Surrogate-model predictions

Formula & Theory & Remark & Work of separation [J/m²] \\
\hline
NbO (100) on YB$_{2}$ (11-20) & ML-predicted r²SCAN+rVV10 & - & 3.1 \\
Pd$_{3}$Sn (110) on Ca$_{3}$SnO (110) & ML-predicted r²SCAN+rVV10 & this method failed a lab check: work of separation & 2.2 \\
YRh$_{2}$ (110) on SiGe (110) & ML-predicted r²SCAN+rVV10 & this method failed a lab check: work of separation & 3.7 \\
Cmcm ZrSi(001) on Fm-3m CoSi2(111) & ML-predicted r²SCAN+rVV10 & - & 2.9 \\